Predictions of a model fitted to DFT for known or invented materials (not calculations):

We ran ML-r2SCAN with HSE06 band edges on F at an interstitial site (F$_{\mathrm{i}}$) in Ag2 Ge1 Mg1 S4 (I$\bar{4}$, #82) (at the allowed chemical potentials that minimize its formation energy) (remark: further charges may be stable) and found that its midgap formation energy is 1.32 eV.
We ran ML-r2SCAN with HSE06 band edges on a S atom occupying a Cl lattice site (SCl) in Cl1 Nb1 O8 Pb2 Se2 (P2$_1$, #4) (at the allowed chemical potentials that minimize its formation energy) (remark: further charges may be stable) and found that its midgap formation energy is 3.96 eV.
We ran ML-r2SCAN with HSE06 band edges on a C atom occupying an O lattice site (CO) in Ga2 Mg1 O4 (Imma, #74) (at the allowed chemical potentials that minimize its formation energy) (remark: further charges may be stable) and found that its midgap formation energy is 4.50 eV.
When La on Ba's site in BaTm2O4 (Cmcm) is calculated with an ML model of the study of a defect (r2SCAN, against HSE06's band edges, with one trapped carrier's self-interaction removed) (remark: further charges may be stable), the E$_{form}$ (mid-gap Fermi level, growth conditions favoring the defect) is -1.79 eV.
We ran an ML model of the study of a defect (r2SCAN, against HSE06's band edges) on H at an interstitial site (H$_{\mathrm{i}}$) in Ge1 O5 Pt3 (P2$_1$, #4) (remark: further charges may be stable) and found that its E$_{form}$ (mid-gap Fermi level, growth conditions favoring the defect) is 1.22 eV.
When a La atom occupying a Ca lattice site (LaCa) in Bi2 Ca1 Hf1 O6 (R3, #146) (at the allowed chemical potentials that minimize its formation energy) is calculated with ML-r2SCAN with HSE06 band edges (remark: further charges may be stable), the midgap formation energy is 0.33 eV.
We ran ML-r2SCAN+rVV10 with HSE06 band edges on a Cl atom occupying an O lattice site (ClO) in O8 Se1 Te3 (P$\bar{1}$, #2) (at the allowed chemical potentials that minimize its formation energy) (remark: further charges may be stable) and found that its midgap formation energy is 1.62 eV.
We ran ML-r2SCAN with HSE06 band edges on a Ga atom occupying a Si lattice site (GaSi) in O21 Rb2 Si10 (P$\bar{1}$, #2) (at the allowed chemical potentials that minimize its formation energy) (remark: further charges may be stable) and found that its midgap formation energy is 0.25 eV.
We ran an ML model of the study of a defect (r2SCAN, against HSE06's band edges) on a P atom occupying an O lattice site (PO) in Ba2 Bi2 O5 (P2$_1$/c, #14) (remark: further charges may be stable) and found that its E$_{form}$ (mid-gap Fermi level, growth conditions favoring the defect) is 5.62 eV.
When H at an interstitial site (H$_{\mathrm{i}}$) in Ge1 Lu12 O20 (I23, #197) is calculated with an ML model of the study of a defect (r2SCAN, against HSE06's band edges) (remark: further charges may be stable), the E$_{form}$ (mid-gap Fermi level, growth conditions favoring the defect) is 0.76 eV.
When a Mg atom occupying a Ge lattice site (MgGe) in Ge3 Si13 (P1, #1) (at the allowed chemical potentials that minimize its formation energy) is calculated with ML-r2SCAN with HSE06 band edges (remark: further charges may be stable), the midgap formation energy is 2.29 eV.
When Zr on La's site in La3YO6 (R-3) (in the growth that favours it most) is calculated with ML-r2SCAN with HSE06 band edges (remark: further charges may be stable), the midgap formation energy is -0.76 eV.
We ran ML-r2SCAN with HSE06 band edges on H at an interstitial site (H$_{\mathrm{i}}$) in Ca1 O5 Sr4 (I4/m, #87) (at the allowed chemical potentials that minimize its formation energy) (remark: further charges may be stable) and found that its midgap formation energy is 1.08 eV.
When a F atom occupying an O lattice site (FO) in alarsite (AlAsO$_4$) (at the allowed chemical potentials that minimize its formation energy) is calculated with ML-r2SCAN with HSE06 band edges (remark: further charges may be stable), the midgap formation energy is 1.65 eV.
When interstitial H in Ba2TiO4 (P21/c) is calculated with an ML model of the study of a defect (r2SCAN, against HSE06's band edges, with one trapped carrier's self-interaction removed) (remark: further charges may be stable), the E$_{form}$ (mid-gap Fermi level, growth conditions favoring the defect) is 0.74 eV.
When a vacancy on the Au sublattice (v$_{\mathrm{Au}}$) in Ag1 Au1 S4 V2 (P$\bar{3}$m1, #164) (at the allowed chemical potentials that minimize its formation energy) is calculated with ML-r2SCAN with HSE06 band edges (remark: further charges may be stable), the midgap formation energy is 0.32 eV.
When O on P's site in PtSi3P2 (P1) (in the growth that favours it most) is calculated with ML-r2SCAN with HSE06 band edges (remark: further charges may be stable), the midgap formation energy is 2.39 eV.
We ran ML-r2SCAN with HSE06 band edges on a N atom occupying a Te lattice site (NTe) in Cu2 Ga2 S3 Te1 (C2, #5) (at the allowed chemical potentials that minimize its formation energy) (remark: further charges may be stable) and found that its midgap formation energy is 1.79 eV.
When a N atom occupying a P lattice site (NP) in Ga2 Ge1 P4 Zn1 (I$\bar{4}$, #82) (at the allowed chemical potentials that minimize its formation energy) is calculated with ML-r2SCAN+rVV10 with HSE06 band edges (remark: further charges may be stable), the midgap formation energy is 1.58 eV.
When N on O's site in Pb(OH)Cl (C2/m) (in the growth that favours it most) is calculated with ML-r2SCAN+rVV10 with HSE06 band edges (remark: further charges may be stable), the midgap formation energy is 2.79 eV.
When a vacancy on the S sublattice (VS) in Be3 Cd4 S8 Zn1 (P1, #1) (at the allowed chemical potentials that minimize its formation energy) is calculated with ML-r2SCAN+rVV10 with HSE06 band edges (remark: further charges may be stable), the midgap formation energy is 1.59 eV.
We ran ML-r2SCAN with HSE06 band edges on a vacancy on the Ge sublattice (VGe) in Ca1 Ge1 Sr1 (Pnma, #62) (at the allowed chemical potentials that minimize its formation energy) (remark: further charges may be stable) and found that its midgap formation energy is 0.56 eV.
When F on O's site in LiCl·H2O (Cmcm) (in the growth that favours it most) is calculated with ML-r2SCAN with HSE06 band edges (remark: further charges may be stable), the midgap formation energy is 2.51 eV.
When a Cu atom occupying a Cd lattice site (CuCd) in Cd1 Mg1 Se2 (P$\bar{4}$m2, #115) is calculated with an ML model of the study of a defect (r2SCAN+rVV10, against HSE06's band edges, with one trapped carrier's self-interaction removed) (remark: further charges may be stable), the E$_{form}$ (mid-gap Fermi level, growth conditions favoring the defect) is 0.58 eV.